Estimated by a model fitted to DFT

monoclinic HfO2, substitutional Cu on the Hf sublattice paired with an Y atom occupying a Hf site / estimated HSE06 / binding energy (positive if they attract) (Fermi level at the host's own trapped hole's level): 0.84 eV